{"formula": "Na2ZnGeO4", "sg": "P21/c", "case": "at 300 K", "xc": "ML-r2SCAN meta-GGA", "monoisotopic lattice thermal conductivity [W/m·K]": 3.6}
{"formula": "hexagonal LiZr2S3", "sg": "P6322", "xc": "ML-r2SCAN+rVV10", "ΔHf [eV atom⁻¹]": -1.79}
{"formula": "(2-1-12) trigonal Mg4TiSn3Si12O36 surface", "sg": "P312", "xc": "ML-r2SCAN meta-GGA", "surface formation energy [J m-2]": 1.39}
{"formula": "I4/mmm Sr4As2O(110) on I4/mmm Ba2HfS4(001)", "xc": "ML-r2SCAN+rVV10", "remark": "this method failed a lab check", "ideal work of separation (W_sep) [J m-2]": 0.62}
{"formula": "InGaP2(100) [zincblende (110)]/SrTiO3(100) heterostructure", "xc": "ML-r2SCAN+rVV10 with HSE06 band edges", "valence band lineup (InGaP2 measured from SrTiO3) [eV]": 2.25}
{"formula": "Hf6SbPdS11", "sg": "P213", "xc": "ML-r2SCAN meta-GGA", "modulus of elasticity in shear [GPa]": 31.3}
{"formula": "(211) cubic Tm3ZnN surface", "sg": "Pm-3m", "xc": "ML-r2SCAN meta-GGA", "WF [eV]": 2.85}
{"formula": "Ru3Zr/HfO2 interface, interfacial oxygen 4.5 nm⁻²", "xc": "ML-r2SCAN meta-GGA", "remark": "a learned potential made the glass", "unrelaxed W_sep [J m-2]": 3.50}
{"formula": "monoclinic CdGeAsN", "sg": "Cc", "case": "Li substitutional on Cd (Li_Cd)", "xc": "ML-DD-RSH-CAM", "remark": "further charges may be stable", "(-/0) level relative to the valence band maximum [eV]": 0.04}
{"formula": "amorphous SiBaMgON (27.4 at.% Si, 6.8 at.% Ba, 3.4 at.% Mg, 57.5 at.% O and 5 at.% N)", "xc": "ML-r2SCAN with HSE06's shift", "remark": "a learned potential made the glass; this method failed a lab check", "predicted band gap energy by the Tauc method [eV]": 5.92}
{"formula": "KSeCN", "sg": "P21/c", "xc": "ML-r2SCAN meta-GGA", "isotropic average of the lattice thermal conductivity tensor at room temperature without isotopic disorder (phonon Boltzmann equation, r2SCAN meta-GGA) [W/m·K]": 0.69}
{"formula": "amorphous Ge21As18Si61", "xc": "ML-r2SCAN meta-GGA", "remark": "a learned potential made the glass", "DC dielectric constant": 15.5}
{"formula": "cubic Al", "sg": "Fm-3m", "case": "dilute limit of Sb doping", "xc": "ML-r2SCAN meta-GGA", "ΔH_sol (elemental solute reference) [eV]": 1.37}
{"formula": "Sc2MgAu6", "sg": "C2/m", "xc": "ML-r2SCAN meta-GGA", "ħω_p [eV]": 4.22}
{"formula": "PbSe(100)/Pt(100), lattice match 3", "xc": "ML-r2SCAN+rVV10", "remark": "this method failed a lab check", "ideal work of separation (W_sep) [J m-2]": 2.25}
{"formula": "orthorhombic K2TiTePb4O8", "sg": "Pccm", "xc": "ML-r2SCAN+rVV10", "hole effective mass [m_0]": 1.40}